Approximate values: calculated results with some random noise added.

Going by approximate r2SCAN with HSE06 band edges, the φ_Bp for a VCoSi contact to AlGaN2(0001) (remark: this method failed its lab check) should be 2.7 eV.
For Fd-3m YNi2(100) on a Fm-3m calcium sulfide (100) substrate (remark: this method failed a lab check: a barrier's change between two metals on one substrate), we find the approximate r2SCAN+rVV10 with HSE06 band edges φ_Bp to be about 3.08 eV.
The φ_Bp that approximate r2SCAN with HSE06 band edges assigns to a ZrNi contact to gallium nitride (0001) (remark: this method failed its lab check) is about 1.5 eV.
In approximate r2SCAN+rVV10 with HSE06 band edges, the φ_Bp associated with Fm-3m lanthanum antimonide (100) on a Pbam calcium orthostannate (101) substrate (remark: this method failed a lab check: a barrier's change between two metals on one substrate) is 3.9 eV.
For a-Al2O3 with an InSi3 overlayer (remark: a learned potential made the glass; doubtful), the approximate r2SCAN with HSE06 band edges φ_Bp is 3.94 eV.
Modelling Im-3m tantalum(110) on a P-4m2 Ga2AsP(100) [zincblende (110)] substrate (remark: this method failed a lab check: a barrier's change between two metals on one substrate) with approximate r2SCAN+rVV10 with HSE06 band edges, one finds that the φ_Bp is about 0.7 eV.
If you need the φ_Bp for a titanium silicon carbide contact to SiGe(001) (remark: this method failed its lab check), approximate r2SCAN with HSE06 band edges gives about 1.0 eV.
Based on approximate r2SCAN with HSE06 band edges, the φ_Bp for a-Al2O3 with a largely disordered LaTi overlayer (remark: a learned potential made the glass; doubtful) is estimated at about 5.1 eV.
Question: For a-Si0.8Zr0.2O2 on a gallium nitride substrate (remark: a learned potential made the glass), what is the ΔE_v (barrier for holes from GaN into Si0.8Zr0.2O2) in approximate r2SCAN with hybrid band edges? Answer: about 2.35 eV.
In the approximate r2SCAN+rVV10 with HSE06 band edges description of Pm-3m BaMoO3(100) on a F-43m indium arsenide (100) substrate (remark: this method failed a lab check: a barrier's change between two metals on one substrate), the φ_Bp is 0.89 eV.
When a HfW2 contact to H-terminated diamond(001) (remark: this method failed its lab check) is treated with approximate r2SCAN with HSE06 band edges, the φ_Bp is about 0.20 eV.
Question: For a HfNi2Si2 contact to InAlAs2(001) (remark: this method failed its lab check), what is the φ_Bp in approximate r2SCAN with HSE06 band edges? Answer: about 0.5 eV.
System: Pnma NiSi(001) on I-43d Bi4Ge3O12(100) (remark: this method failed a lab check: a barrier's change between two metals on one substrate); functional: approximate r2SCAN+rVV10 with HSE06 band edges; φ_Bp: 3.49 eV.
Turning to a cobalt contact to gallium antimonide (001) (remark: this method failed a lab check: a barrier's change between two contacts on one III–V crystal; this method failed a lab check: a barrier's change between two nitrides or other such compounds on Si or Ge), the approximate r2SCAN with HSE06 band edges φ_Bp amounts to about 0.05 eV.
As for a-Ca0.8Nb0.2O1.11N0.12 on a 4H-SiC substrate (remark: a learned potential made the glass), the ΔE_v (barrier for holes from 4H-SiC into Ca0.8Nb0.2O1.11N0.12) with approximate r2SCAN with hybrid band edges comes out at 1.6 eV.
